CuPtTi$_{6}$ in P$\bar{3}$m1, (0001) face by ML-RPBE => RPBE-calculated adsorption energy E$_{ads}$ for OH -2.1 eV